{"formula": "Fm-3m PbS(100)/P63/mmc Ru(0001) junction", "xc": "ML-r2SCAN+rVV10", "remark": "this method failed a lab check", "interfacial work of separation [J m-2]": 2.1}
{"formula": "GaSb/InAlSb (50% In) heterostructure on a (110) In0.5625Ga0.4375As substrate", "xc": "ML-HSE06 + spin-orbit coupling", "remark": "this method failed a lab check", "valence-band offset (GaSb minus In0.5Al0.5Sb) [eV]": 0.0}
{"formula": "HfZr5N3(101)", "sg": "C2/m", "xc": "ML-r²SCAN", "work function φ [eV]": 3.3}
{"formula": "double-layer LuPS4", "xc": "ML-r2SCAN+rVV10", "remark": "this method failed a lab check", "work of adhesion [J m-2]": 0.23}